Machine-learned estimates follow: all values approximate what the named method would give, and none is a calculation or measurement. Some random noise has been added.

The short answer is that the ML-HSE06 hybrid DFT neutral-state binding energy for an added Ni atom on top of the layer next to an adsorbed Au atom in monolayer WS₂ is 2.1 eV.
For the Ta (110)/ZrO2-terminated cubic perovskite-structured BaZrO₃ (001) interface after the addition of H at a coverage of 1 ML (remark: not checked against measurements), the impurity-modified work of separation at the ML-r2SCAN meta-GGA level of theory is 0.6 J/m2.
In the case of an interstitial Hf atom at the junction of Sc₀.₉Al₀.₁O₁.₅ and Si (001) (remark: an idealized interface; a learned potential made the glass), the segregation energy (dopant energy at the best interface site minus that inside the semiconductor) from ML-r2SCAN meta-GGA is -4.8 eV.
ML-r2SCAN meta-GGA predicts the dopant segregation energy (positive if the dopant prefers the semiconductor interior to every interface site) for Pt at an interstitial site sitting between the PdSn₃ film and the Si (001) surface (remark: an idealized interface) to be -3.0 eV.
Note that the ML-r2SCAN meta-GGA interfacial segregation energy for Bi at a site normally held by Si at the interface of SiGe (001) with an overlayer of Cr₃Ge (A15) (remark: an idealized interface) is -1.4 eV.
Within the ML-r2SCAN meta-GGA approximation, the interface segregation energy (lowest-energy interface site minus semiconductor bulk site) for the B_Si substitutional defect where Ni₃Ge meets Si (111) (remark: an idealized interface) takes the value -0.79 eV.
Method: ML-HSE06 hybrid DFT; property: pair binding energy (positive = bound) for neutral pair from neutral constituents; structure: a magnesium dopant on a germanium site adjacent to iron at an interstitial site in zinc-blende GeSi (modeled as an ordered alloy); value: 2.1 eV.
Evaluating the best-site segregation energy (interface minus semiconductor interior) for Sb on the Si sublattice sitting between the Fe₃Si film and the Si (111) surface (remark: an idealized interface) with ML-r2SCAN meta-GGA gives -0.53 eV.
ML-HSE06 hybrid DFT | the (Mn_{Zr}–S_{O}) defect complex in monoclinic zirconium oxide | E_b (energy released on pairing) for neutral pair from neutral constituents | 2.38 eV
